Estimates, from a fitted model

For each compound: ML-estimated formation enthalpy [eV/atom]; ML-estimated Debye temperature θ_D [K]; ML-estimated average atomic volume [Å³]; ML-estimated thermal conductivity [W/(m K)]
LiFeF₄ (space group P6̄) = -2.8 447 11.18 3.67
Gd₅Cd₂₄ = -0.25 198 23.1 25.5
Sc2Se = -1.3 352 20.8 6.7
Ca₂Te₃S₈ = -0.71 207 25.5 1.26
BCl₄ = -1.0 157 26.2 2.13
CaSc₆Si₇O₂₄ = -3.5 689 11.63 5.7
Y2Ta3N7 = -1.5 512 11.72 4.81
calcium metaplumbate (CaPbO₃) = -2.0 380 13.69 2.77
SiCu₂O₄ = -1.8 479 10.56 5.4
Ba₂Cu₂SiW₂O₁₂ = -2.4 349 13.06 1.91
magnesium azide (MgN₆) = 0.21 390 13.28 5.2
Ge₉Te₁₉Sb₆Zn₂Se = -0.21 195 28.9 0.74
Mo₃.₃Pt₀.₇ = -0.08 364 15.40 15.9
SmTe3 = -1.0 176 30.0 23.1
Ho₂S₂Cu₂ = -1.3 306 18.43 16.6
Na₃Al₂ (space group P4₂/mnm) = 0.00 300 26.7 32.2
titanium dinitride (TiN₂) = -1.1 904 8.62 31.1
NaTmZnSb₂ = -0.66 203 26.8 1.54
Cs2Se = -1.3 114 44.1 0.78
SrSe2 = -1.5 232 28.1 1.75
Au₉Pt₂ = 0.00 180 16.49 179
BaMgAs₂O₇ = -2.3 381 13.91 2.03
Fe₂Ge₅F₁₈ = -2.4 264 14.52 1.22
LiPrF₄ = -4.0 373 12.65 3.71
K₂Pb₃Se₄ = -0.77 142 31.5 0.71
HfH₂SO₅ (space group C2/c) = -2.0 345 11.30 2.42
LaFeGePt = -0.74 235 19.38 4.80
CaCl3 = -2.1 204 28.0 1.89
LaCl₄ = -2.3 211 27.1 1.12
CdC₂ = 0.65 300 14.55 13.7
YNi₄ = -0.36 375 13.91 29.8
W3O8 (space group Amm2) = -2.1 395 13.21 27.7